Approximate values from a learned model for real and hypothetical materials (not first-principles results).

Within ML-r2SCAN, the (102) surface of Li2ZnSiSe4 (space group I-4) is found to have an ionization energy of 5.91 eV.
the CdSe/ZnSe heterojunction on InP(001) was studied in ML-HSE06 + spin-orbit coupling (remark: this method failed a lab check), where its electron barrier from the first layer into the second equals 0.72 eV.
Within ML-r2SCAN, Mg₁₃O₁₂(O₂) (space group R3̄) is found to have a formation energy of -2.83 eV/atom.
In0.0625Al0.9375As/GaAs0.375P0.625 on Si0.25Ge0.75(001) was studied in ML-HSE06 + spin-orbit coupling (remark: this method failed a lab check), where its hole barrier from the first layer into the second equals -0.28 eV.
Within ML-r2SCAN, a dilute Si impurity in Ba (space group Im3̄m) is found to have a heat of solution from its element of -0.15 eV.
Within ML-HSE06 + spin-orbit coupling, the AlAs₀.₃₇₅P₀.₃₇₅Sb₀.₂₅/In₀.₄₃₇₅Ga₀.₅₆₂₅As₀.₅₆₂₅P₀.₄₃₇₅ heterojunction on Ge(110) (remark: this method failed a lab check) is found to have a hole barrier from the first layer into the second of -0.13 eV.
Within ML-r2SCAN with HSE06 band edges, the AlGaAs₂(110)/VPt₂ interface (remark: this method failed a lab check) is found to have an electron barrier of 0.91 eV.
Se-Ga-Ge-Te glass (23 at.% Ga, 19 at.% Ge and 11 at.% Te, balance Se) was studied in an ML model of a learned potential, where its density equals 4.69 g/cm³.